Estimates, from a fitted model

# ML-estimated bulk modulus [GPa]
GaSe2 = 30
tricobalt nitride (Co3N) = 210
Ba(ZnSb3)4 = 44
Fe0.79Mg1.21SiO4 = 140
InLiSi = 54
Sc0.37Zr0.3F3.63 = 22
Fe1.17Zn0.83SiO4 = 140
Ba2Zn2In4Se9S = 37